ML-r2SCAN predicts that the AgTa/a-HfO2 interface, with 7 O/nm² at the interface (remark: a learned potential made the glass; this method failed a lab check) has an effective gate work function φ_m,eff of 4.55 eV. ML-r2SCAN gives the Pb3Ru/a-SiO2 interface (remark: a learned potential made the glass; this method failed a lab check) an effective gate work function φ_m,eff of 3.91 eV. ML-r2SCAN predicts that crystalline NbRu on amorphous HfO2 with 2 O/nm² between them (remark: a learned potential made the glass; this method failed a lab check) has an effective gate work function φ_m,eff of 4.21 eV. ML-r2SCAN gives the Mo3Cu/a-SiO2 interface (remark: a learned potential made the glass; this method failed a lab check) an effective gate work function φ_m,eff of 4.01 eV. ML-r2SCAN gives crystalline Zr3Pb on amorphous HfO2 (remark: a learned potential made the glass; this method failed a lab check) an effective gate work function φ_m,eff of 3.55 eV. ML-r2SCAN predicts that the crystalline Si3AlC4/a-Al2O3 interface (remark: a learned potential made the glass; this method failed a lab check) has an effective gate work function φ_m,eff of 3.81 eV. ML-r2SCAN gives the largely disordered Hf3Ca/a-HfO2 interface (remark: a learned potential made the glass; this method failed a lab check) an effective gate work function φ_m,eff of 3.39 eV. ML-r2SCAN predicts that the crystalline Hf3TiN4/a-HfO2 interface, with 2 O/nm² at the interface (remark: a learned potential made the glass; this method failed a lab check) has an effective gate work function φ_m,eff of 3.73 eV.